Surrogate-model predictions for known or invented materials (not calculations):

crystal, space group, functional, incompressibility [GPa]
Rh7PdZn6Te, P4mm, ML-r²SCAN, 186